These calculated values have been blurred a little, so none is exact

Formula & Symmetry & System & Theory & Remark & Result \\
\hline
θ-Al2O3 & C2/m & F on O's site next to F on O's site & approximate HSE06 hybrid DFT & - & binding energy (energy cost of separating the pair) for (F$_\text{O}$-F$_\text{O}$)$^{2-}$ from F$_\text{O}^{-}$ + F$_\text{O}^{-}$ 0.76 eV \\
wurtzite AlN & P63mc & Ga on Al's site next to interstitial N & approximate HSE06 hybrid DFT & - & binding energy (energy cost of separating the pair) for (Ga$_\text{Al}$-N$_\text{i}$)$^{+}$ from Ga$_\text{Al}^{0}$ + N$_\text{i}^{+}$ -0.4 eV \\
monoclinic HfO2 & P21/c & Nb on Hf's site next to interstitial O & approximate HSE06 hybrid DFT & - & binding energy (energy cost of separating the pair) for neutral pair from neutral constituents 1.05 eV \\
4H-SiC & P63mc & Al on Si's site next to Al on Si's site & approximate HSE06 hybrid DFT & - & binding energy (energy cost of separating the pair) for (Al$_\text{Si}$-Al$_\text{Si}$)$^{2-}$ from Al$_\text{Si}^{-}$ + Al$_\text{Si}^{-}$ 0 eV \\
diamond cubic Si & - & Sn–Co complex (Sn$_\text{Si}$–Co$_\text{i}$) & approximate HSE06 hybrid DFT & - & binding energy (energy cost of separating the pair) for Fermi level at the valence band maximum 0.13 eV \\
β-Ga$_2$O$_3$ & C2/m & Ca–Ti complex (Ca$_\text{Ga}$–Ti$_\text{Ga}$) & approximate HSE06 hybrid DFT & - & binding energy (energy cost of separating the pair) for (Ca$_\text{Ga}$-Ti$_\text{Ga}$)$^{+}$ from Ca$_\text{Ga}^{0}$ + Ti$_\text{Ga}^{+}$ 0.43 eV \\
α-GaN & - & In–Mg complex (In$_\text{Ga}$–Mg$_\text{Ga}$) & approximate HSE06 hybrid DFT & a level of In_Ga–Mg_Ga(0) may be missing & binding energy (energy cost of separating the pair) for neutral pair from neutral constituents 0.14 eV \\
rutile TiO2 & P42/mnm & Al on Ti's site next to Ga on Ti's site & approximate HSE06 hybrid DFT & sensitive to the host's soft mode & binding energy (energy cost of separating the pair) for (Al$_\text{Ti}$-Ga$_\text{Ti}$)$^{2-}$ from Al$_\text{Ti}^{-}$ + Ga$_\text{Ti}^{-}$ -0.33 eV \\
α-quartz SiO$_2$ & P3$_2$21 & N–Na complex (N$_\text{O}$–Na$_\text{i}$) & approximate HSE06 hybrid DFT & - & binding energy (energy cost of separating the pair) for neutral pair from neutral constituents 5.26 eV \\
zinc-blende GaAs & - & Ga–O complex (Ga$_\text{As}$–O$_\text{As}$) & approximate HSE06 hybrid DFT & - & binding energy (energy cost of separating the pair) for (Ga$_\text{As}$-O$_\text{As}$)$^{0}$ from Ga$_\text{As}^{-}$ + O$_\text{As}^{+}$ 0.96 eV \\
diamond-cubic Ge & Fd-3m & Ga–O complex (Ga$_\text{Ge}$–O$_\text{i}$) & approximate HSE06 hybrid DFT & - & binding energy (energy cost of separating the pair) for neutral pair from neutral constituents -0.04 eV \\
rutile SnO$_2$ & - & Ta–vacancy complex (Ta$_\text{Sn}$–V$_\text{Sn}$) & approximate HSE06 hybrid DFT & the host may rearrange around Ta_Sn–v_Sn(0); Ta_Sn–v_Sn can rearrange into a lower defect; v_Sn(0) can rearrange into a lower defect; the host may rearrange around v_Sn(0); v_Sn can rearrange into a lower defect & binding energy (energy cost of separating the pair) for neutral pair from neutral constituents 3.47 eV \\
m-ZrO$_2$ & - & Ca–Cl complex (Ca$_\text{Zr}$–Cl$_\text{O}$) & approximate HSE06 hybrid DFT & the host may rearrange around Ca_Zr–Cl_O(+3); Ca_Zr–Cl_O(+3) may not be converged; the host may rearrange around Ca_Zr(0); the host may rearrange around Cl_O(+3) & binding energy (energy cost of separating the pair) for Fermi level at the host's own trapped hole's level 0.91 eV \\
2H-WS$_2$ & - & O–Ta complex (O$_\text{S}$–Ta$_\text{W}$) & approximate HSE06 hybrid DFT & - & binding energy (energy cost of separating the pair) for (O$_\text{S}$-Ta$_\text{W}$)$^{-}$ from O$_\text{S}^{0}$ + Ta$_\text{W}^{-}$ 0.3 eV \\
molybdenite (MoS$_2$) & P6$_3$/mmc & Se–Ta complex (Se$_\text{S}$–Ta$_\text{Mo}$) & approximate HSE06 hybrid DFT & - & binding energy (energy cost of separating the pair) for (Se$_\text{S}$-Ta$_\text{Mo}$)$^{-}$ from Se$_\text{S}^{0}$ + Ta$_\text{Mo}^{-}$ -0.38 eV \\
rhombohedral LaAlO3 & R-3c & Si on Al's site next to a vacancy of La & approximate HSE06 hybrid DFT & - & binding energy (energy cost of separating the pair) for Fermi level at the conduction band minimum 0.59 eV \\
h-BN & P63/mmc & C on N's site next to Mg on B's site & approximate HSE06 hybrid DFT & C_N–Mg_B(-2) has rearranged away from the named sites & binding energy (energy cost of separating the pair) for (C$_\text{N}$-Mg$_\text{B}$)$^{2-}$ from C$_\text{N}^{-}$ + Mg$_\text{B}^{-}$ 0.88 eV \\